Estimates, from a fitted model

For each compound: ML-estimated enthalpy of formation [eV/atom]; ML-estimated modulus of elasticity [GPa]
Al₂P₄O₁₃: -2.80 131
FePt2Ge: -0.35 127
SrSi3I12Cl2: -0.79 13.6
BePd4: -0.31 166
Zn₁₁Ge₂: -0.02 83
RbTlBr₂: -1.42 17.9
Na₃PSe₃: -0.94 27.9
Na₆MgCl₈: -2.14 32.2
Y₃MgRuCl₁₅: -2.05 26.1
Ba₂AlInHg₂O₇: -2.14 99
HoBrO: -3.29 69
CeZr₂O₆: -3.73 206
Fe₃Ni₄: -0.06 190
Li₂Ag₂SC₅: 0.12 40.7
calcium peroxide: -2.26 138
orthorhombic Na₂PrCl₅ [Pnma]: -2.42 31.9
Co₃Ge: -0.13 182
rhombohedral Na₃NdI₆ [R-3]: -1.52 16.2
cubic Cs₂NaErI₆ [Fm-3m]: -1.70 17.8
Ho3Ga: -0.42 73
ammonium hexachloropalladate: -0.63 19.5
CsFeSe₂: -0.89 24.9
orthorhombic LiSrO₂ [Pmmn]: -2.38 110
TiNi₂Ge: -0.57 130